A fitted model's guesses for real and hypothetical materials (not simulated directly):

ML-r2SCAN+rVV10 with HSE06 band edges gives a vacant Cu site in RbCuZnSiTe4 in I-4 (in the growth that favours it most) (remark: further charges may be stable) a formation energy (EF = Eg/2) of -0.1 eV. ML-r2SCAN+rVV10 with HSE06 band edges predicts that a Ni-for-Mo substitution in MoSeS in P-3m1 (in the growth that favours it most) (remark: further charges may be stable) has a formation energy (EF = Eg/2) of 2.8 eV. ML-r2SCAN+rVV10 with HSE06 band edges predicts that Sr vacancy in SrZnSe2 in I-42d (in the growth that favours it most) (remark: further charges may be stable) has a formation energy (EF = Eg/2) of 0.2 eV. ML-r2SCAN+rVV10 with HSE06 band edges gives a Se-for-S substitution in GaS in P-6m2 (in the growth that favours it most) (remark: further charges may be stable) a formation energy (EF = Eg/2) of 0.0 eV. ML-r2SCAN+rVV10 with HSE06 band edges predicts that a Se-for-P substitution in CaIn2P2 in P63/mmc (in the growth that favours it most) (remark: further charges may be stable) has a formation energy (EF = Eg/2) of 1.4 eV. ML-r2SCAN with HSE06 band edges gives a Ge-for-Al substitution in GaAlO3 in Pna21 (in the growth that favours it most) (remark: further charges may be stable) a formation energy (EF = Eg/2) of -0.2 eV. ML-r2SCAN with HSE06 band edges predicts that a Li-for-Ca substitution in takedaite (Ca3(BO3)2) (in the growth that favours it most) (remark: further charges may be stable) has a formation energy (EF = Eg/2) of -0.4 eV. ML-r2SCAN with HSE06 band edges predicts that V vacancy in TlSr2ScV2O10 in P-1 (in the growth that favours it most) (remark: further charges may be stable) has a formation energy (EF = Eg/2) of 5.5 eV.